Sr$_{6}$SeSn (space group P4/mmm)
functional: ML-r2SCAN
cohesion energy calculated with SO coupling: 2.8 eV/atom

Mg$_{4}$As$_{6}$N$_{12}$Te (space group I$\bar{4}$3m)
functional: ML-r2SCAN
cohesion energy calculated with SO coupling: 3.9 eV/atom

YNbNiSn$_{3}$Pd$_{7}$ (space group P$\bar{3}$1m)
functional: ML-r2SCAN
cohesion energy calculated with SO coupling: 4.6 eV/atom

Zn$_{7}$TcLa$_{2}$ (space group #115)
functional: ML-r2SCAN
cohesion energy calculated with SO coupling: 2.6 eV/atom

Ca$_{9}$Hf$_{2}$Zr$_{4}$Mn$_{3}$ (space group P$\bar{6}$m2)
functional: ML-r2SCAN
cohesion energy calculated with SO coupling: 3.4 eV/atom

Y$_{2}$Co$_{5}$Au$_{5}$ (space group Pmmm)
functional: ML-r2SCAN
cohesion energy calculated with SO coupling: 4.4 eV/atom

TaVW$_{10}$ (space group Pmm2)
functional: ML-r2SCAN
cohesion energy calculated with SO coupling: 7.4 eV/atom

WCuB (space group C2/m)
functional: ML-r2SCAN
cohesion energy calculated with SO coupling: 6.1 eV/atom

Hf$_{2}$Ta$_{3}$Si$_{4}$ (space group P2$_{1}$/c)
functional: ML-r2SCAN
cohesion energy calculated with SO coupling: 6.7 eV/atom

La$_{6}$PdAu (space group I4/mmm)
functional: ML-r2SCAN
cohesion energy calculated with SO coupling: 4.3 eV/atom

Ta2Mo2W (space group Cmcm)
functional: ML-r2SCAN
cohesion energy calculated with SO coupling: 7.0 eV/atom

Ba$_{12}$Bi$_{4}$PN$_{3}$ (space group Im$\bar{3}$m)
functional: ML-r²SCAN+rVV10
cohesion energy calculated with SO coupling: 3.6 eV/atom

Lu$_{6}$Zn$_{3}$In$_{4}$Sn (space group I4/mmm)
functional: ML-r2SCAN
cohesion energy calculated with SO coupling: 3.4 eV/atom

SbAuO$_{3}$ (space group Pbcm)
functional: ML-r2SCAN
cohesion energy calculated with SO coupling: 3.8 eV/atom

TiYRu6 (space group P4/mmm)
functional: ML-r2SCAN
cohesion energy calculated with SO coupling: 5.8 eV/atom

Ca$_{2}$ScAgTe$_{4}$ (space group P2/m)
functional: ML-r2SCAN
cohesion energy calculated with SO coupling: 3.8 eV/atom

Si$_{4}$B$_{30}$As$_{4}$P (space group P$\bar{1}$)
functional: ML-r²SCAN+rVV10
cohesion energy calculated with SO coupling: 6.0 eV/atom

CaZnSn2Se4 (space group P2/m)
functional: ML-r²SCAN+rVV10
cohesion energy calculated with SO coupling: 3.5 eV/atom

Sc2Rh3O8 (space group Pm-3m)
functional: ML-r2SCAN
cohesion energy calculated with SO coupling: 5.5 eV/atom

GaTeBr (space group Pnnm)
functional: ML-r²SCAN+rVV10
cohesion energy calculated with SO coupling: 2.9 eV/atom

C$_{14}$H$_{18}$O$_{4}$ (space group P2$_{1}$)
functional: ML-r²SCAN+rVV10
cohesion energy calculated with SO coupling: 4.8 eV/atom

Hf$_{3}$Mo$_{2}$N$_{4}$ (space group C2/m)
functional: ML-r2SCAN
cohesion energy calculated with SO coupling: 6.8 eV/atom

Mg$_{2}$Co$_{3}$Ge (space group P6$_{3}$/mmc)
functional: ML-r2SCAN
cohesion energy calculated with SO coupling: 3.6 eV/atom

La$_{2}$PdZnIn (space group P2$_{1}$/m)
functional: ML-r2SCAN
cohesion energy calculated with SO coupling: 3.8 eV/atom